Rough figures, taken from calculations and perturbed at random

Crystal & Space group & System & Functional & Remark & Result \\
\hline
diamond-cubic Ge & Fd-3m & Al on Ge's site next to Bi on Ge's site & approximate HSE06 & - & energy released by the reaction Al_Ge(-1) + Bi_Ge(+1) → Al_Ge–Bi_Ge(0) 0.46 eV \\
wurtzite AlN & - & complex of a Zr atom occupying an Al site and a vacant N site & approximate HSE06 & - & binding energy for all-neutral constituents 2.57 eV \\
quartz-type GeO2 & - & single N atom replacing O and substitutional Al on the Ge site on neighbouring sites & approximate HSE06 & - & binding energy evaluated at the conduction band's bottom -1.02 eV \\
β-Ga2O3 & C2/m & C on O's site next to Li on Ga's site & approximate HSE06 & C_O–Li_Ga(-1) has rearranged away from the named sites & stabilization energy of the pair in C_O(+1) + Li_Ga(-2) → C_O–Li_Ga(-1) 1.69 eV \\
HfSiO4 & I41/amd & single Al atom replacing Si with one Al atom in place of a host Si atom as its nearest neighbour & approximate HSE06 & - & binding energy of the complex formed via Al_Si(0) + Al_Si(0) → Al_Si–Al_Si(0) 1.08 eV \\
wurtzite GaN & - & C_Ga-P_N complex & approximate HSE06 & C_Ga–P_N(+5) may not be converged; C_Ga–P_N can rearrange into a lower defect & energy gain upon C_Ga(+2) + P_N(+1) + 2 h⁺ → C_Ga–P_N(+5) 2.89 eV \\
2H-WS2 & P63/mmc & single W vacancy and a vacancy left by a missing S atom side by side & approximate HSE06 & - & energy lowering upon pairing, v_S(0) + v_W(0) → v_S–v_W(0) 2.28 eV \\
monoclinic HfO2 & P21/c & one Cu atom in an interstitial position and In at a site normally held by Hf side by side & approximate HSE06 & - & neutral binding energy 4.63 eV \\
2H-MoS2 & - & extra, interstitial H atom beside Ti at a Mo site & approximate HSE06 & - & fixed-charge binding energy for Ti_Mo(-1) + H_i(+1) → Ti_Mo–H_i(0) 0.46 eV \\
diamond cubic Si & - & nearest-neighbor pair of an extra, interstitial F atom and Te at a Si site & approximate HSE06 & - & binding energy (positive if they attract) (between neutral defects) 1.8 eV \\
4H-SiC & - & Al-on-Si substitution complexed with a vanadium-on-Si substitution & approximate hybrid DFT (HSE06) & - & binding energy (positive if they attract) (Al_Si(-1) + vanadium_Si(+1) → Al_Si–vanadium_Si(0)) 0.05 eV \\
sphalerite (ZnS) & - & Ag on Zn's site next to interstitial H & approximate HSE06 & - & complex binding energy, Ag_Zn(-1) + H_i(+1) → Ag_Zn–H_i(0) 1.28 eV \\
quartz (SiO2) & P3221 & substitutional C on the O site in the first coordination shell of a vacancy left by a missing O atom & approximate HSE06 & C_O–v_O(0) has rearranged away from the named sites & energy lowering upon pairing, C_O(0) + v_O(0) → C_O–v_O(0) 1.05 eV \\
β-Si3N4 & P63/m & Hf atom occupying a Si site next to an extra, interstitial O atom & approximate HSE06 & - & pair binding energy at total charge 0 1.22 eV \\
zinc-blende GaAs & - & Si_As substitution paired with a Si_As substitution & approximate HSE06 & - & binding energy (positive if they attract) (Si_As(-1) + Si_As(-1) → Si_As–Si_As(-2)) -0.43 eV \\
InGaZnO4 & P2/m & interstitial O next to interstitial O, an ordered alloy & approximate HSE06 & - & pair binding energy at total charge -2 0.33 eV \\
C & Fd-3m & 1NN complex of a vacant C site with Be on the C sublattice & approximate HSE06 & - & neutral-state association energy 5.08 eV \\
CuAu-type InGaAs2 & - & Be_Ga-S_As complex, an ordered alloy & approximate HSE06 & - & binding energy for E_F pinned at the conduction band's bottom 0.37 eV \\
zinc-blende InP & - & C_P-Mg_In complex & approximate HSE06 & - & binding energy of the neutral pair 0.92 eV \\
wurtzite ZnO & - & Ga on the Zn sublattice and the Zn monovacancy on neighbouring sites & approximate HSE06 & - & binding energy (positive if they attract) (Fermi level at the conduction band's bottom) 1.04 eV \\
zinc-blende BAs & - & Si replacing a B atom beside a Si_As substitution & approximate HSE06 & - & binding energy (positive if they attract) (Fermi level at the conduction band's bottom) 0.79 eV \\
monoclinic ZrO2 & - & 1NN complex of La substituting for Zr with the N_O substitutional defect & approximate HSE06 & the host may rearrange around La_Zr–N_O(+6); La_Zr–N_O(+6) may not be converged; the host may rearrange around La_Zr(+2) & binding energy (positive if they attract) (Fermi level at the host's own trapped hole's level) 1.14 eV \\
HfZrO4 & Pc & one Al atom in place of a host Hf atom next to Si occupying one Hf site, an ordered alloy & approximate HSE06 & the host may rearrange around Al_Hf–Si_Hf(+2); the host may rearrange around Al_Hf(+1) & stabilization energy of the pair in Al_Hf(+1) + Si_Hf(+1) → Al_Hf–Si_Hf(+2) 0.61 eV \\
bixbyite In2O3 & Ia-3 & oxygen interstitial beside an oxygen atom at an interstitial site & approximate HSE06 & - & binding energy for all-neutral constituents 0.14 eV \\
bixbyite Y2O3 & - & nearest-neighbor pair of substitutional Ge on the Y sublattice and Ca at an Y site & approximate HSE06 & some electrons of Ca_Y–Ge_Y(-4) may be the host's own; some electrons of Ge_Y(-3) may be the host's own & binding energy (positive if they attract) (Fermi level at the conduction band's bottom) -0.83 eV \\
bixbyite Sc2O3 & - & single Sc vacancy in the first coordination shell of substitutional Mg on the Sc site & approximate HSE06 & Mg_Sc–v_Sc(-4) may not be converged & defect-pair binding energy for Mg_Sc(-1) + v_Sc(-3) → Mg_Sc–v_Sc(-4) -0.81 eV \\
θ-Al2O3 & - & vacancy of O next to a vacancy of O & approximate HSE06 & - & binding energy (attraction positive) for v_O(-1) + v_O(0) → v_O–v_O(-1) 0.41 eV \\
zinc-blende CdTe & - & Ga replacing a Cd atom paired with In in place of one Cd atom & approximate HSE06 & - & binding energy (positive if they attract) (Fermi level at mid-gap) -0.49 eV \\
B3 AlAs & - & Si at a site normally held by Al next to O substituting for As & approximate HSE06 & - & fixed-charge binding energy (q = +2) -0.81 eV \\
wurtzite BeO & P63mc & vacancy of Be next to a vacancy of O & approximate HSE06 & - & binding energy associated with v_Be(-2) + v_O(0) → v_Be–v_O(-2) 0.45 eV \\